Properties predicted by machine learning for possibly hypothetical materials

At the ML-r2SCAN+SOC level, triclinic C$_{11}$H$_{12}$FClN$_{2}$O$_{2}$ (space group P$\bar{1}$, triclinic) shows a magnitude of the conduction-band spin splitting of 0.0 meV. According to ML-r2SCAN shifted to the HSE06 gap, Cs2AlTi2BO8 (space group P-1) has a zero-frequency electronic refractive index of 1.74.